Estimates, from a fitted model

# ML-estimated highest phonon frequency [cm⁻¹]; ML-estimated enthalpy of formation [eV/at.]
Gd<sub>2</sub>Ti<sub>8</sub>Al<sub>2</sub>B<sub>3</sub>C<sub>8</sub> | 830 -0.82
Dy<sub>2</sub>Co<sub>9</sub>Si<sub>3</sub>F<sub>8</sub>O<sub>14</sub> | 970 -2.50
CrH3O3 | 3000 -1.51
Cs<sub>4</sub>Ba<sub>3</sub>SiNi<sub>6</sub>S<sub>9</sub> | 530 -1.21
Ta4Ni3Te16 | 230 -0.33
Ba<sub>3</sub>Ta<sub>1.92</sub>Nb<sub>0.08</sub>ZnO<sub>9</sub> | 810 -3.16
GdAlH<sub>2</sub>O<sub>4</sub> | 2100 -2.73
VGaMoO<sub>7</sub> | 1000 -2.12